formula	space group	case	theory	work function [eV]
monoclinic C₅CrTa₅W	Cm	(010) surface plane	ML-r2SCAN	4.0
Er3Ti4Al4	Immm	(011) surface	ML-r2SCAN	3.3